Machine-learning estimates, not calculations

A single Ba atom replacing Hf immediately neighbouring the Cu_Hf substitutional defect in monoclinic HfO2 in P21/c was studied in ML-estimated HSE06 (remark: shallow levels aren't counted), where its -1/-2 level, VBM-referenced equals 1.89 eV.

Within estimated HSE06, a complex of an Y atom occupying a Mg site and interstitial Cr in MgO in Fm-3m (remark: shallow levels aren't counted) is found to have a +1/0 level, VBM-referenced of 6.12 eV.